Surrogate-model predictions

At the estimated r²SCAN+rVV10 level, TaSb₂(201̄)/Ta₃Al₂C(100) shows a work of separation of 2.22 J/m².